Estimates, from a fitted model

For each compound: ML-estimated total thermal conductivity [W/m·K]; ML-estimated average atomic volume [Å³]; ML-estimated melting point [kelvin]; ML-estimated enthalpy of formation [eV/atom]; ML-estimated highest phonon frequency [cm-1]
K3Dy2Mg6Co3 = 18, 29.0, 825, -0.04, 300
NaGdTi2O6 = 2.0, 11.46, 1894, -3.29, 820
RbLi5S3 = 3.3, 18.69, 1300, -1.48, 430
NaCo3Cl7 = 1.5, 22.0, 775, -1.23, 340
HoTa22Nb2BiPd = 12, 18.59, 2277, -0.08, 250
Cs2TaS6 (Fm-3m) = 0.9, 30.2, 1036, -1.07, 500
AgSb2 = 17, 25.3, 716, 0.01, 150
SmNiPd = 22, 17.38, 1459, -0.63, 230
La3Mn4Sn4 = 2.2, 24.3, 1462, -0.53, 200
Ce3SiAg8S12 = 0.47, 21.8, 1255, -0.99, 470
Ba0.64Sr0.36SnO3 = 3.7, 13.67, 2030, -2.59, 740
Lu2Au5F21 (P41212) = 1.2, 15.04, 635, -1.98, 630
Ho2MgSi2 = 17, 21.2, 1933, -0.76, 350
SnSb2Se0.76Te3.24 = 0.62, 30.9, 845, -0.24, 170
PtSe = 11, 20.7, 1503, -0.32, 270
B3.9Cr0.1Ge3O12 = 7.5, 11.57, 1171, -2.29, 1400